# Properties predicted by machine learning for materials that may not exist

* C12H10MgO5Se (space group C2/c): ML-r²SCAN+rVV10 mean electron effective mass 4.4 electron masses
* Ba5Ca4La2Fe7O21 (space group #12): ML-r²SCAN+U mean electron effective mass 1.98 electron masses
* Sc7V2Zn7Cr7SiO34 (space group #8): ML-r²SCAN+U mean electron effective mass 10.2 electron masses
* strontium magnesium zinc oxide Sr2MgZn2O5 (space group #12): ML-r2SCAN mean electron effective mass 0.36 electron masses
* Y6GeTe10 (space group #166): ML-r²SCAN+rVV10 mean electron effective mass 0.50 electron masses
* sodium thallium strontium bromide NaTl2SrBr5 (space group #36): ML-r²SCAN+rVV10 mean electron effective mass 0.67 electron masses
* RbBS2 (space group #15): ML-r2SCAN mean electron effective mass 1.36 electron masses
* potassium zinc actinium sulfide KZn2AcS4 (space group #1): ML-r²SCAN+rVV10 mean electron effective mass 0.40 electron masses
* AuSbS3 (space group #14): ML-r²SCAN+rVV10 mean electron effective mass 0.62 electron masses
* lead gallium oxide PbGa2O4 (space group #227): ML-HSE06 with spin-orbit coupling where it matters mean electron effective mass 0.62 electron masses
* Na3MoF7 (space group Cm): ML-r²SCAN+U+rVV10 mean electron effective mass 15.4 electron masses
* Na14I4BrClO4 (space group #139): ML-r2SCAN mean electron effective mass 0.34 electron masses
* Ra2ZnBi2 intermetallic (space group #72): ML-r²SCAN+rVV10 mean electron effective mass 0.48 electron masses
* Ba2HfOS3 (space group #129): ML-r²SCAN+U mean electron effective mass 0.41 electron masses
* Na3Cd2AuO6 (space group C2/m): ML-r2SCAN mean electron effective mass 1.80 electron masses
* MgAl2SiO6 (space group #5): ML-r2SCAN mean electron effective mass 0.43 electron masses